| Formula | Space group | Functional | Result |
|---|---|---|---|
| interface of InxAl1−xAs (x = 0.75) with Al0.375Ga0.625As0.125Sb0.875 on a (110) GaSb substrate | - | ML-HSE06 + SOC | estimated bandgap of Al0.375Ga0.625As0.125Sb0.875 0.96 eV |
| LiCuNpSe3 | Cmcm, #63 | ML-DFT-r2SCAN | energy separation to the next conduction band of the same spin 0.01 eV |
| La3ZrN4 | Cmmm, #65 | ML-r2SCAN+rVV10 | Young's modulus 220 GPa |
| Te6H10CoN2O8 | C2/c, #15 | ML-r2SCAN+U+rVV10 shifted to the HSE06 gap | estimated excess of the optical onset over the energy gap 0.169 eV |